{"compound": "SrCuRhP₂", "space_group": "Pmmm, No. 47", "method": "ML-r²SCAN", "bulk modulus divided by modulus of rigidity": 1.90}
{"compound": "MgCd₂In₂Se₂S₄", "space_group": "Cc, No. 9", "method": "ML-r²SCAN", "width of the largest phonon bandgap [cm^-1]": 33}
{"compound": "Zn₂InCa₄", "space_group": "Immm, No. 71", "method": "ML-r²SCAN", "intensity reflection coefficient at 633 nm [%]": 68.3}
{"compound": "Rh₃Ir₄Tl₂", "space_group": "P6₃/mmc, No. 194", "method": "ML-r²SCAN", "estimated band gap including spin-orbit coupling [eV]": 0.00}